Machine-learning estimates, not calculations

estimated r2SCAN+rVV10 predicts that R-3m PtCoO2(01-12) on Pm-3m FeNi3(110) has a W_sep of 3.01 J m⁻². estimated r2SCAN+rVV10 predicts that Zr9S2(001) [I4_1/amd] deposited on ZrRu(100) [Pm-3m] has a W_sep of 4.68 J m⁻².